formula & symmetry & functional & enthalpy of formation [eV atom⁻¹] \\
\hline
Bi$_3$P & R3m & ML-r2SCAN+rVV10 & 0.07 \\
Eu$_5$Hf$_3$Sc$_6$NiS$_{18}$ & Pm & ML-r²SCAN & -2.13 \\
Y$_8$Mg$_4$Tl$_2$N$_5$ & P4/mmm & ML-r²SCAN & -1.11 \\
Sm$_2$TcAl$_3$ & P6$_3$/mmc & ML-r²SCAN & -0.52 \\